Nb3Br8 homobilayer
functional: ML-r²SCAN+rVV10
remark: this method failed a lab check
ideal work of separation: 0.235 J/m2

LuTe3 homobilayer
functional: ML-r²SCAN+rVV10
remark: this method failed a lab check
ideal work of separation: 0.391 J/m2